Estimates, from a fitted model

ML-estimated atomic volume [Å³]:
Cs₃Mo₂Ir₉ intermetallic: 21
P222₁ Ti₂H₉C₃N₃O₂F₆: 10.1
calcium lanthanum hydride CaLa₂H₈: 12.0
strontium nickel aluminum oxide Sr₂NiAl₂O₇: 13.7
CoC₅N₁₀H₄: 10.9
OsB₀.₂Si₀.₈: 12.5
Rb3Mo2HRuO13: 17.1
YLu(BO3)2: 11.2
Mg₂Pb₂ClF₇: 14.9
P₃H₅O₁₀: 10.7
Pr3Si2S8F: 22
BH₅SO: 10.5
SnH₅C₂N₅: 11.3
La₂As₇Au₉O₃: 19.7
strontium lutetium copper oxide Sr₂LuCu₃O₇: 12.4
MnSi₂Te: 21
Rb₃ZnSb₃As₂: 35
BaLaCuSe₂Te: 29
Sr2YBiSe5: 28
DyAl₂Pb₂ intermetallic: 25
HoAsH5CO7: 10.5
CaRh3: 16.5
gallium calcium arsenide Ga₄Ca₇As₉: 24
potassium rubidium carbide K₀.₀₂Rb₀.₉₈C₈ (Fddd): 13.1
F₅C₄SN₂Cl: 14.6
Li2B3NbO8: 10.3
sodium zirconium lead sulfide Na₄Zr₂Pb₃S₁₂: 24
CaN₀.₀₆I₀.₉₄Bi: 35
ZnPd₃ intermetallic: 14.5
GaAs₀.₉₇Sb₀.₀₃: 23
YCu2Ge2: 16.7
P4₂/nbc NaLu(S₂O₅)₂: 15.2